Estimated by a model fitted to DFT

ML-estimated r2SCAN+rVV10 gives a film of cubic Mo3Si(100) on D8m V5Si3(100) a work of separation of 5.34 J m⁻².